Machine-learning estimates, not calculations

surrogate r2SCAN+rVV10 gives Pt2Si(112) [I4/mmm] grown on TaNi2(001) [I4/mmm] an ideal work of separation (W_sep) of 3.81 J/m2.
surrogate r2SCAN+rVV10 predicts that CaIn2P2(0001) [P63/mmc] grown on HfO2(100) [P42/nmc] has an ideal work of separation (W_sep) of 0.88 J/m2.
surrogate r2SCAN+rVV10 gives P4/nmm CuMnAs(001) on F-43m BN(110) (remark: this method failed a lab check: work of separation) an ideal work of separation (W_sep) of 1.51 J/m2.
surrogate r2SCAN+rVV10 predicts that Th(110) [Fm-3m] grown on Al(110) [Fm-3m] has an ideal work of separation (W_sep) of 2.53 J/m2.
surrogate r2SCAN+rVV10 predicts that Fm-3m SrO(100) on I4/mmm Ba2HfS4(001) has an ideal work of separation (W_sep) of 0.68 J/m2.
surrogate r2SCAN+rVV10 gives MgPd(110) [Pm-3m] grown on LaTaO4(100) [P21/c] (remark: this method failed a lab check: work of separation) an ideal work of separation (W_sep) of 1.04 J/m2.
surrogate r2SCAN+rVV10 gives TiC(100) [Fm-3m] grown on Re(0001) [P63/mmc] an ideal work of separation (W_sep) of 4.16 J/m2.
surrogate r2SCAN+rVV10 gives CdF2(111) [Fm-3m] grown on ZnS(111)A [F-43m] an ideal work of separation (W_sep) of 1.03 J/m2.
surrogate r2SCAN+rVV10 gives Ni2Si(101) covered by Sr(111) (remark: this method has passed no lab check, and failed one on pairs that react) a separation work of 2.29 J/m2.
surrogate r2SCAN+rVV10 predicts that K(110) on RhSi(110) (FeSi structure) (remark: this method has passed no lab check, and failed one on pairs that react) has a separation work of 1.28 J/m2.
surrogate r2SCAN+rVV10 gives InGaN2(010) [Pmc21] [wurtzite (10-10)] grown on MgAl2O4(111) [Fd-3m] an ideal work of separation (W_sep) of 2.68 J/m2.
surrogate r2SCAN+rVV10 gives Fm-3m Cu(111) on P213 PdGa(100) an ideal work of separation (W_sep) of 2.68 J/m2.
surrogate r2SCAN+rVV10 predicts that ScAs(100) [Fm-3m] grown on AgCuS(010) [Cmcm] (remark: this method failed a lab check: work of separation) has an ideal work of separation (W_sep) of 1.06 J/m2.
surrogate r2SCAN+rVV10 predicts that Pd3Sn(100) [Pm-3m] grown on Cu3Al(021) [Pmmn] has an ideal work of separation (W_sep) of 3.36 J/m2.
surrogate r2SCAN+rVV10 gives CuPd(110) on Pd-ended PdCoO2(0001) (delafossite structure) (remark: this method has passed no lab check, and failed one on pairs that react) a separation work of 4.18 J/m2.
surrogate r2SCAN+rVV10 predicts that FePt(001) [P4/mmm] grown on FePd(101) [P4/mmm] has an ideal work of separation (W_sep) of 4.36 J/m2.
surrogate r2SCAN+rVV10 predicts that Im-3m Fe(110) on P6/mmm YB2(10-11) has an ideal work of separation (W_sep) of 3.8 J/m2.
surrogate r2SCAN+rVV10 gives BiOF(001) [P4/nmm] grown on MgI2(0001) [P-3m1] an ideal work of separation (W_sep) of 0.25 J/m2.
surrogate r2SCAN+rVV10 gives TiRe(111) [Pm-3m] grown on YNbO4(010) [C2/c] (remark: this method failed a lab check: work of separation) an ideal work of separation (W_sep) of 1.59 J/m2.
surrogate r2SCAN+rVV10 predicts that HfN(100) [Fm-3m] grown on PdCoO2(01-15) [R-3m] has an ideal work of separation (W_sep) of 3.16 J/m2.
surrogate r2SCAN+rVV10 predicts that Re(10-10) [P63/mmc] grown on SrF2(110) [Fm-3m] (remark: this method failed a lab check: work of separation) has an ideal work of separation (W_sep) of 0.62 J/m2.
surrogate r2SCAN+rVV10 gives Fm-3m Pt(100) on R-3m KLaO2(10-14) (remark: this method failed a lab check: work of separation) an ideal work of separation (W_sep) of 1.13 J/m2.
surrogate r2SCAN+rVV10 gives Cu2O(111) [Pn-3m] grown on AlGaN2(010) [Pmc21] [wurtzite (10-10)] an ideal work of separation (W_sep) of 2.29 J/m2.
surrogate r2SCAN+rVV10 gives Rb2Se(111) [Fm-3m] grown on GaPO4(10-12) [P3121] an ideal work of separation (W_sep) of 0.67 J/m2.